# Neural-network predictions for known or invented materials (not simulated directly)

interface between crystalline Zr3ScN4 and Al2O3, interfacial oxygen 4.5 nm⁻² | ML-r2SCAN meta-GGA (remark: a learned potential made the glass) | unrelaxed W_sep: 4.44 J m-2
interface between MnRu and ZrO2 | ML-r2SCAN meta-GGA (remark: a learned potential made the glass) | unrelaxed W_sep: 2.24 J m-2
interface between Pt3Sr and Al2O3 | ML-r2SCAN meta-GGA (remark: a learned potential made the glass) | unrelaxed W_sep: 1.54 J m-2
interface between Sr3Nb and Al2O3 | ML-r2SCAN meta-GGA (remark: a learned potential made the glass) | unrelaxed W_sep: 2.60 J m-2
interface between crystalline Ba3HfC4 and ZrO2, interfacial oxygen 4.5 nm⁻² | ML-r2SCAN meta-GGA (remark: a learned potential made the glass) | unrelaxed W_sep: 3.06 J m-2
interface between crystalline Cu and ZrO2, interfacial oxygen 4.5 nm⁻² | ML-r2SCAN meta-GGA (remark: a learned potential made the glass) | unrelaxed W_sep: 2.66 J m-2
largely disordered AgAl on amorphous HfSiO4 | ML-r2SCAN meta-GGA (remark: a learned potential made the glass) | unrelaxed W_sep: 1.20 J m-2
interface between Si3Ti and ZrO2 | ML-r2SCAN meta-GGA (remark: a learned potential made the glass) | unrelaxed W_sep: 1.88 J m-2
interface between CrTa and Al2O3, interfacial oxygen 2 nm⁻² | ML-r2SCAN meta-GGA (remark: a learned potential made the glass) | unrelaxed W_sep: 2.56 J m-2
interface between Tc3Zr and HfO2 | ML-r2SCAN meta-GGA (remark: a learned potential made the glass) | unrelaxed W_sep: 3.13 J m-2
interface between Be3Ti and Al2O3, interfacial oxygen 2 nm⁻² | ML-r2SCAN meta-GGA (remark: a learned potential made the glass) | unrelaxed W_sep: 2.94 J m-2
interface between La3Al and ZrO2 | ML-r2SCAN meta-GGA (remark: a learned potential made the glass) | unrelaxed W_sep: 3.66 J m-2